Estimated by a model fitted to DFT

Formula & Symmetry & System & Theory & Remark & Result \\
\hline
β-Si$_3$N$_4$ & #176 & complex formed by C incorporated on the N sublattice and Br incorporated on the N sublattice & ML-HSE06 hybrid DFT & - & E$_{bind}$ (Fermi level at the valence band maximum, positive if bound) -0.78 eV \\
hexagonal GaN & - & complex formed by a vacant Ga site and Li incorporated on the Ga sublattice & ML-predicted HSE06 hybrid DFT & - & E$_{bind}$ ((Li$_{\mathrm{Ga}}$–Va$_{\mathrm{Ga}}$) (q = 0) from Li$_{\mathrm{Ga}}$ (q = -1) + Va$_{\mathrm{Ga}}$ (q = +1), positive if bound) 1.72 eV \\
sapphire (Al$_2$O$_3$) & - & complex formed by interstitial Cu and a vacant Al site & surrogate HSE06 hybrid DFT & - & E$_{bind}$ (neutral defects, positive if bound) 11.5 eV \\
4H-SiC & - & complex formed by Se incorporated on the Si sublattice and Be incorporated on the Si sublattice & ML-estimated HSE06 hybrid DFT & shallow levels aren't counted & transition level ε(-/2-) measured from the VBM 2.97 eV \\
w-AlN & - & complex formed by Sb incorporated on the Al sublattice and Ca incorporated on the Al sublattice & surrogate HSE06 hybrid DFT & shallow levels aren't counted & transition level ε(2+/+) measured from the VBM 0.25 eV \\
diamond (C) & - & complex formed by a substitutional Se atom and a substitutional O atom & ML-HSE06 hybrid DFT & - & E$_{bind}$ ((O$_{\mathrm{C}}$–Se$_{\mathrm{C}}$) (q = +1) from O$_{\mathrm{C}}$ (q = 0) + Se$_{\mathrm{C}}$ (q = +1), positive if bound) 4.15 eV \\
alpha-Ge & - & complex formed by a substitutional Te atom and a substitutional In atom & estimated HSE06 hybrid DFT & - & E$_{bind}$ ((In$_{\mathrm{Ge}}$–Te$_{\mathrm{Ge}}$) (q = +1) from In$_{\mathrm{Ge}}$ (q = -1) + Te$_{\mathrm{Ge}}$ (q = +2), positive if bound) 0.89 eV \\
alpha-quartz SiO$_2$ & #154 & complex formed by Nb incorporated on the Si sublattice and Ga incorporated on the Si sublattice & ML-estimated HSE06 hybrid DFT & shallow levels aren't counted & transition level ε(-/2-) measured from the VBM 6.96 eV \\